| formula | symmetry | system | functional | remark | result |
|---|---|---|---|---|---|
| amorphous Si65Al21Y14 oxynitride with 23% N | - | - | ML-r2SCAN meta-GGA | a learned potential made the glass | form. energy -2.59 eV/atom |
| In14Ag56Pt7Rh | P21/m | - | ML-r2SCAN meta-GGA | - | Drude plasma frequency 5.04 eV |
| NbC/Ga2AsSb(110) interface | - | - | ML-r2SCAN meta-GGA | - | interface energy 0.89 J/m^2 |
| C6H6AgClN4O4 | P-1 | - | ML-r2SCAN+rVV10 | - | E_form -0.11 eV/atom |
| La2Ni3/Si(110) interface, with segregated In | - | - | ML-r2SCAN meta-GGA | - | interface energy -1.00 J/m^2 |
| Ta5B6 on AlN(000-1) | - | - | ML-r2SCAN with HSE06 band edges | this method failed a lab check | φBn 2.20 eV |
| AlCdGaTe4 | P-1 | - | ML-r2SCAN meta-GGA | - | estimated band gap Eg 1.57 eV |
| Mo alloyed with Co (T = 600 K) | - | - | ML-r2SCAN meta-GGA | - | Gibbs free energy of grain boundary segregation -1.05 eV |
| interface of Sn0.0625Ge0.9375 with Ga0.4375In0.5625As (substrate: InAs(001)) | - | - | ML-HSE06 with spin–orbit coupling | this method failed a lab check | valence-band offset (Ge0.9375Sn0.0625 minus In0.5625Ga0.4375As) 0.61 eV |
| AsO3Sb | Pnma | (100) facet | ML-r2SCAN+rVV10 | - | ionization potential (IP) 5.95 eV |
| monolayer α-In2Se3 (octahedral In down) on ZrN(100) | - | - | ML-r2SCAN+rVV10 | - | ideal work of separation (unrelaxed) 2.04 J/m^2 |
| AsNiS | P2/m | - | ML-HSE06+D3 | - | estimated band gap Eg 0.00 eV |